Predictions of a model fitted to DFT for known or invented materials (not first-principles results).

ML-r2SCAN run on Sc5CoAg2 (space group Pbam, No. 55) finished: plasma frequency = 2.00 eV
ML-r²SCAN+rVV10 run on Sc6AgSbTe10Pt4 (space group C2/m, No. 12) finished: plasma frequency = 1.64 eV
ML-r2SCAN run on Ca10LaYTe12 (space group R-3m) finished: plasma frequency = 2.31 eV
ML-r2SCAN run on YTmGe4Pt2 (space group P-3m1, No. 164) finished: plasma frequency = 4.21 eV
ML-r2SCAN run on Ce2Zr3Ni18H4 (space group P21/m, No. 11) finished: plasma frequency = 1.76 eV
ML-r2SCAN run on Zn4VRu5 (space group P4/mmm, No. 123) finished: plasma frequency = 5.48 eV
ML-r²SCAN, from the Fermi surface run on HfPtZn (space group Pnma, No. 62) finished: mean plasma frequency = 3.79 eV
ML-r2SCAN run on PdAu4Zn3 (space group I4/mmm, No. 139) finished: plasma frequency = 7.24 eV
ML-r2SCAN run on Ga4Si2Sb3Pb24 (space group P21, No. 4) finished: plasma frequency = 2.93 eV
ML-r2SCAN run on Ba2LaIr3 (space group Cmmm, No. 65) finished: plasma frequency = 3.76 eV
ML-r2SCAN run on Zr2CdAl (space group P4/mmm, No. 123) finished: plasma frequency = 4.34 eV
ML-r2SCAN run on CaY2Sn9 (space group P4/mmm, No. 123) finished: plasma frequency = 6.19 eV
ML-r2SCAN run on ScNb2Te4 (space group C2/m) finished: plasma frequency = 1.73 eV
ML-r2SCAN run on Y3Hf3MgIr13 (space group I-4, No. 82) finished: plasma frequency = 2.24 eV
ML-r2SCAN run on ScHf2Ru3 (space group Pmmn, No. 59) finished: plasma frequency = 5.10 eV
ML-r2SCAN run on Au2Cu2Hf (space group Pmmn, No. 59) finished: plasma frequency = 4.58 eV
ML-r2SCAN run on Te6PdSn (space group P-31c) finished: plasma frequency = 3.64 eV
ML-r2SCAN run on Sr8La2Al16Ga3Rh2 (space group P3m1, No. 156) finished: plasma frequency = 2.22 eV
ML-r2SCAN run on Sr12Mg9Si9Ag2Au3 (space group R-3m) finished: plasma frequency = 1.72 eV
ML-r2SCAN run on MnPt2Ga2 (space group P-3m1) finished: plasma frequency = 5.69 eV
ML-r2SCAN run on Ni2Ag4Zn (space group C2/m, No. 12) finished: plasma frequency = 5.38 eV
ML-r2SCAN run on Sr2Ca2Mg3Zn3 (space group Cmmm, No. 65) finished: plasma frequency = 4.08 eV
ML-r2SCAN run on Ba4Sr2Ca5 (space group C2/m, No. 12) finished: plasma frequency = 1.41 eV
ML-r2SCAN run on Al8NiIrRh2 (space group R-3) finished: plasma frequency = 4.35 eV
ML-r2SCAN run on SrPt2Zn2 (space group I4/mmm, No. 139) finished: plasma frequency = 4.58 eV
ML-r2SCAN run on YTaGa (space group P4/nmm) finished: plasma frequency = 3.60 eV
ML-r2SCAN run on Zr7Ni8RuAs8 (space group Pm, No. 6) finished: plasma frequency = 1.29 eV
ML-r2SCAN run on Zr2PdZn3 (space group P6/mmm, No. 191) finished: plasma frequency = 3.91 eV
ML-r2SCAN run on Ba2Pd4In5 (space group Fmmm, No. 69) finished: plasma frequency = 3.53 eV
ML-r²SCAN, from the Fermi surface run on Mg2PdBi2 (space group Ibam, No. 72) finished: mean plasma frequency = 4.01 eV
ML-r²SCAN, from the Fermi surface run on La11Mg4Pd2 (space group C2/m, No. 12) finished: mean plasma frequency = 1.83 eV
ML-r2SCAN run on BaSrIr2 (space group Amm2, No. 38) finished: plasma frequency = 2.74 eV